Properties predicted by machine learning.

Compound & Method & Remark & Estimated optical band gap (Tauc) [eV] \\
\hline
Hf$_{0.94}$Y$_{0.06}$O$_{0.826}$N$_{0.763}$ glass & ML-r²SCAN with HSE06's shift & a learned potential made the glass; this method failed a lab check & 3.2 \\
67Y$_{2}$O$_{3}$·33Al$_{2}$O$_{3}$ glass & ML-r²SCAN with HSE06's shift & a learned potential made the glass; this method failed a lab check & 5.5 \\